Rough figures, taken from calculations and perturbed at random

Formula  Symmetry  System  Functional  Remark  Result
AlN  -  (Be_Al + Be_Al) complex  approximate HSE06  -  transition level above valence band (-1/-2) 1.5 eV
diamond cubic Si  Fd-3m  Pt on Si's site next to interstitial Na  approximate HSE06  -  transition level above valence band (+1/0) 0.37 eV
monoclinic ZrO2  P21/c  Mg on Zr's site next to interstitial H  approximate HSE06  -  transition level above valence band (-1/-3) 4.75 eV
4H-CSi  P6_3mc  (V_Si + F_i) complex  approximate HSE06  v_Si–F_i can rearrange into a lower defect  transition level above valence band (0/-1) 2.4 eV
alpha-Al2O3  -  (C_Al + C_Al) complex  approximate HSE06  C_Al–C_Al(-4) may not be converged; C_Al–C_Al(-6) may not be converged  transition level above valence band (-4/-6) 6.74 eV
GaN  -  (C_N + Ca_Ga) complex  approximate HSE06  -  transition level above valence band (+2/-1) 0.41 eV
HfO2  Pca2_1  (Mg_Hf + Sr_Hf) complex  approximate HSE06  the host may rearrange around Mg_Hf–Sr_Hf(0); the host may rearrange around Mg_Hf–Sr_Hf(-2)  transition level above valence band (0/-2) 1.91 eV
monoclinic Ga2O3  -  (Be_Ga + C_O) complex  approximate HSE06  Be_Ga–C_O(+5) has rearranged away from the named sites; Be_Ga–C_O(+5) may not be converged  transition level above valence band (+5/+3) 2.44 eV
ordered Hf0.5Zr0.5O2  Pc  (Si_Hf + V_Hf) complex, alloy in an ordered configuration  approximate HSE06  Si_Hf–v_Hf(+1) can rearrange into a lower defect; the host may rearrange around Si_Hf–v_Hf(+1); a lower state of Si_Hf–v_Hf(+1) may be missing; the host may rearrange around Si_Hf–v_Hf(0)  transition level above valence band (+1/0) 0.61 eV